Approximate values from a learned model for materials that may not exist.

Formula; Space group; Case; Functional; Result
Mn16P13(110) surface; I-43m; -; ML-RPBE; hydrogen adsorption energy calculated with the RPBE functional -0.45 eV
BeCa2As2(130) surface; Cmc21; -; ML-RPBE; oxygen adsorption energy calculated with the RPBE functional -0.56 eV
GaCr2TiC2(10-14) surface; P63/mmc; -; an ML model of the study of adsorption in HSE06 (starting from r2SCAN's structures); HSE06-calculated carbon adsorption energy ΔE_C 2.18 eV
Sn16Ni15Nb4Ge3C2(11-1) surface; P1; -; an ML model of the study of adsorption in HSE06 (starting from r2SCAN+rVV10's structures); HSE06-calculated sulfur adsorption energy ΔE_S -1.52 eV
VAlGa2O6(001) surface; C2/c; -; ML-RPBE; hydrogen adsorption energy calculated with the RPBE functional -0.29 eV
Re5Fe4(301) surface; I4/mmm; -; ML-BEEF-vdW, on RPBE's structures; adsorption energy ΔE_O calculated with the BEEF-vdW functional -1.20 eV
Cr6SrBaSi2(001) surface; Cccm; -; ML-r²SCAN; ΔE_OOH* (r2SCAN) 1.63 eV
Ni2YAsN(110) surface; Cmcm; -; ML-r²SCAN; DFT-r2SCAN adsorption energy of atomic hydrogen -0.77 eV
CuCa(001) surface; P4/nmm; -; ML-RPBE; nitrogen adsorption energy calculated with the RPBE functional -0.58 eV
Fe4ZrGe2(103) surface; Pnnm; -; an ML model of the study of adsorption in HSE06+D4 (starting from r2SCAN's structures); E_ads of CH3 (HSE06+D4) -0.05 eV
NiMn6Ge(0001) surface; P3m1; -; ML-RPBE; hydrogen adsorption energy calculated with the RPBE functional -0.50 eV
Ga3Ta2O12(100) surface; Pbcn; -; ML-r²SCAN; DFT-r2SCAN adsorption energy of atomic oxygen 2.79 eV
Li3Pb2PaS6; C2/m; (20-1) surface; an ML model of the study of adsorption in HSE06+D4 (starting from r2SCAN's structures); E_ads of CO (HSE06+D4) -0.36 eV
VMo3P2; Immm; (114) surface; ML-r²SCAN; ΔE_COOH* (r2SCAN) -2.01 eV
Rh5Y3B2(201) surface; P4/mbm; -; ML-BEEF-vdW, on RPBE's structures; CO adsorption energy (BEEF-vdW) -2.07 eV
MgS2(100) surface; Pa-3; -; ML-RPBE; carbon adsorption energy calculated with the RPBE functional 4.37 eV
CoSc4Ge8(100) surface; Pmm2; -; an ML model of the study of adsorption in HSE06+D4 (starting from r2SCAN's structures); H* adsorption energy ΔE_ads (hybrid DFT, HSE06+D4) -0.48 eV
Sn4C; P21/m; (11-1) surface; ML-r²SCAN; DFT-r2SCAN adsorption energy of atomic nitrogen 0.64 eV
Co3PS4(110) surface; P-43m; -; ML-BEEF-vdW, on RPBE's structures; CO adsorption energy (BEEF-vdW) -1.12 eV
CoGeSi2P4; I-4; (100) surface; an ML model of the study of adsorption in HSE06+D4 (starting from r2SCAN+rVV10's structures); S* adsorption energy ΔE_ads (hybrid DFT, HSE06+D4) -1.74 eV
Ga3Co2Ca(100) surface; Cmcm; -; an ML model of the study of adsorption in HSE06+D4 (starting from r2SCAN's structures); H* adsorption energy ΔE_ads (hybrid DFT, HSE06+D4) -0.83 eV
Zr3FeCuN5(40-3) surface; C2/m; -; an ML model of the study of adsorption in HSE06 (starting from r2SCAN's structures); E_ads of OH (HSE06) -0.74 eV
C7H8N2O3; Pnma; (100) surface; ML-r²SCAN; DFT-r2SCAN adsorption energy of atomic oxygen 2.58 eV
Ac2HPO2(101) surface; P2; -; ML-r²SCAN; ΔE_OH* (r2SCAN) -1.05 eV
AlRuSi(110) surface; I4mm; -; an ML model of the study of adsorption in HSE06 (starting from r2SCAN's structures); HSE06-calculated hydrogen adsorption energy ΔE_H -0.29 eV
FeCo2Sn3; Pmma; (001) surface; an ML model of the study of adsorption in HSE06 (starting from r2SCAN's structures); HSE06-calculated hydrogen adsorption energy ΔE_H -0.76 eV
AlPtRhMg(111) surface; F-43m; -; an ML model of the study of adsorption in HSE06 (starting from r2SCAN's structures); HSE06-calculated oxygen adsorption energy ΔE_O -0.09 eV
Mo2BW; Cmcm; (010) surface; an ML model of the study of adsorption in HSE06+D4 (starting from r2SCAN's structures); O* adsorption energy ΔE_ads (hybrid DFT, HSE06+D4) -1.70 eV
HfGeZn; F-43m; (110) surface; ML-RPBE; hydrogen adsorption energy calculated with the RPBE functional -0.38 eV
Sr2N(0001) surface; R-3m; -; ML-RPBE; sulfur adsorption energy calculated with the RPBE functional -2.33 eV
In2MgSiP4(210) surface; Pmn21; -; ML-BEEF-vdW, on RPBE's structures; adsorption energy ΔE_H calculated with the BEEF-vdW functional 0.15 eV
EuAu2GeSi; I4mm; (001) surface; ML-RPBE; nitrogen adsorption energy calculated with the RPBE functional 0.06 eV